Surrogate-model predictions

{"compound": "diamond cubic Si", "system": "Mn_i-Cl_i associate", "method": "ML-estimated hybrid DFT (HSE06)", "binding energy E_b ((Cl_i-Mn_i)^{••} from Cl_i^{•} + Mn_i^{•}, positive = bound) [eV]": 0.53}
{"compound": "bixbyite In2O3", "space_group": "Ia-3", "system": "Sr_In-Si_In associate", "method": "ML-estimated hybrid DFT (HSE06)", "binding energy E_b (neutral defects, positive = bound) [eV]": 2.79}
{"compound": "2H-Se2W", "system": "Zn_W-Sc_W associate", "method": "estimated hybrid DFT (HSE06)", "binding energy E_b (neutral defects, positive = bound) [eV]": 1}
{"compound": "zinc-blende GaP", "space_group": "F-43m", "system": "S_P-Mn_Ga associate", "method": "ML-estimated hybrid DFT (HSE06)", "binding energy E_b (Fermi level at the valence band maximum, positive = bound) [eV]": 0.38}
{"compound": "zircon-type HfO4Si", "system": "Ni_i-Y_Hf associate", "method": "ML-predicted hybrid DFT (HSE06)", "binding energy E_b ((Y_Hf-Ni_i)′ from Y_Hf′ + Ni_i^{×}, positive = bound) [eV]": 0.15}
{"compound": "rock-salt MgO", "system": "Zn_Mg-F_O associate", "method": "estimated hybrid DFT (HSE06)", "binding energy E_b ((F_O-Zn_Mg)^{••} from F_O^{•} + Zn_Mg^{•}, positive = bound) [eV]": -0.34}
{"compound": "hexagonal La2O3", "space_group": "P-3m1", "system": "Si_O-In_La associate", "method": "surrogate hybrid DFT (HSE06)", "binding energy E_b (Fermi level at the conduction band minimum, positive = bound) [eV]": 0.42}
{"compound": "4H-CSi", "system": "N_i-As_C associate", "method": "ML-predicted hybrid DFT (HSE06)", "binding energy E_b ((As_C-N_i)^{•} from As_C^{•} + N_i^{×}, positive = bound) [eV]": -0.49}
{"compound": "cubic AsB", "system": "H_i-C_i associate", "method": "ML-hybrid DFT (HSE06)", "binding energy E_b (neutral defects, positive = bound) [eV]": 1.65}
{"compound": "zinc-blende AsGa", "system": "Cl_i-Y_Ga associate", "method": "surrogate hybrid DFT (HSE06)", "binding energy E_b (neutral defects, positive = bound) [eV]": 0.35}
{"compound": "C", "space_group": "Fd-3m", "system": "O on C's site next to Pd on C's site", "method": "estimated hybrid DFT (HSE06)", "binding energy E_b ((O_C-Pd_C)^{×} from O_C^{×} + Pd_C^{×}, positive = bound) [eV]": 4.65}
{"compound": "m-HfO2", "system": "interstitial vanadium paired with a fluorine-for-oxygen substitution", "method": "estimated hybrid DFT (HSE06)", "binding energy E_b (Fermi level at the conduction band minimum, positive = bound) [eV]": 0.92}
{"compound": "beta-Ga2O3", "space_group": "C2/m", "system": "S_O-La_Ga associate", "method": "ML-predicted hybrid DFT (HSE06)", "binding energy E_b (Fermi level at the host's own trapped hole's level, positive = bound) [eV]": 0.14}
{"compound": "zinc-blende InP", "system": "C_i-F_P associate", "method": "ML-predicted hybrid DFT (HSE06)", "binding energy E_b ((F_P-C_i)^{••} from F_P^{••} + C_i^{×}, positive = bound) [eV]": 1.38}
{"compound": "theta-Al2O3", "system": "Ta_Al-Be_Al associate", "method": "estimated hybrid DFT (HSE06)", "binding energy E_b ((Be_Al-Ta_Al)^{×} from Be_Al′ + Ta_Al^{•}, positive = bound) [eV]": 0.75}
{"compound": "zinc-blende GeSi", "space_group": "F-43m", "system": "N_i-V_Ge associate, an ordered alloy", "method": "estimated hybrid DFT (HSE06)", "binding energy E_b ((V_Ge-N_i)^{•} from V_Ge^{×} + N_i^{•}, positive = bound) [eV]": 2.55}
{"compound": "wurtzite AlN", "system": "Fe_i-Mn_Al associate", "method": "ML-estimated hybrid DFT (HSE06)", "binding energy E_b (neutral defects, positive = bound) [eV]": 2.45}
{"compound": "wurtzite GaN", "space_group": "P63mc", "system": "Ti_Ga-C_Ga associate", "method": "estimated hybrid DFT (HSE06)", "binding energy E_b (neutral defects, positive = bound) [eV]": 0.64}
{"compound": "monoclinic ZrO2", "space_group": "P21/c", "system": "La on Zr's site next to Te on O's site", "method": "estimated hybrid DFT (HSE06)", "binding energy E_b ((La_Zr-Te_O)′ from La_Zr′ + Te_O^{×}, positive = bound) [eV]": 0.53}
{"compound": "HfO4Zr", "space_group": "Pc", "system": "V_Zr-As_O associate, an ordered alloy", "method": "surrogate hybrid DFT (HSE06)", "binding energy E_b ((As_O-V_Zr)′′′′′ from As_O′ + V_Zr′′′′, positive = bound) [eV]": 0.31}
{"compound": "2H-MoS2", "space_group": "P63/mmc", "system": "La on Mo's site next to interstitial Fe", "method": "ML-estimated hybrid DFT (HSE06)", "binding energy E_b (neutral defects, positive = bound) [eV]": 1.67}
{"compound": "anatase O2Ti", "system": "F_i-N_O associate", "method": "surrogate hybrid DFT (HSE06)", "binding energy E_b ((N_O-F_i)^{•••••} from N_O^{•••••} + F_i^{×}, positive = bound) [eV]": 0.67}
{"compound": "cassiterite (O2Sn)", "system": "Zn_Sn-Mg_Sn associate", "method": "ML-predicted hybrid DFT (HSE06)", "binding energy E_b (Fermi level at the valence band maximum, positive = bound) [eV]": 0.89}
{"compound": "ZrSiO4", "space_group": "I41/amd", "system": "Al on Si's site next to interstitial Mn", "method": "ML-estimated hybrid DFT (HSE06)", "binding energy E_b (neutral defects, positive = bound) [eV]": 4.49}
{"compound": "GaInO4Zn", "space_group": "P2/m", "system": "W_In-As_In associate, an ordered alloy", "method": "surrogate hybrid DFT (HSE06)", "binding energy E_b ((As_In-W_In)^{•••} from As_In^{•} + W_In^{••}, positive = bound) [eV]": 0.13}
{"compound": "diamond-cubic Ge", "space_group": "Fd-3m", "system": "interstitial N next to interstitial O", "method": "surrogate hybrid DFT (HSE06)", "binding energy E_b ((N_i-O_i)^{•} from N_i^{•} + O_i^{×}, positive = bound) [eV]": 1.35}
{"compound": "fluorite CaF2", "system": "Na_i-In_Ca associate", "method": "estimated hybrid DFT (HSE06)", "binding energy E_b ((In_Ca-Na_i)′′ from In_Ca′ + Na_i′, positive = bound) [eV]": 0.37}
{"compound": "TeZn", "space_group": "F-43m", "system": "Zr_Zn-Si_Zn associate", "method": "ML-hybrid DFT (HSE06)", "binding energy E_b ((Si_Zn-Zr_Zn)^{×} from Si_Zn^{×} + Zr_Zn^{×}, positive = bound) [eV]": 0.43}
{"compound": "hexagonal BN", "system": "V_B-Sc_B associate", "method": "estimated hybrid DFT (HSE06)", "binding energy E_b ((Sc_B-V_B)^{•} from Sc_B^{•} + V_B^{×}, positive = bound) [eV]": 3.89}
{"compound": "cubic AlAs", "system": "Fe_Al-Be_Al associate", "method": "ML-predicted hybrid DFT (HSE06)", "binding energy E_b ((Be_Al-Fe_Al)^{×} from Be_Al′ + Fe_Al^{•}, positive = bound) [eV]": 0.33}
{"compound": "CuAu-type As2GaIn", "system": "Co_i-In_As associate, an ordered alloy", "method": "ML-estimated hybrid DFT (HSE06)", "binding energy E_b (neutral defects, positive = bound) [eV]": 1.33}
{"compound": "α-quartz GeO2", "system": "N_O-Mg_Ge associate", "method": "ML-hybrid DFT (HSE06)", "binding energy E_b (neutral defects, positive = bound) [eV]": 2.01}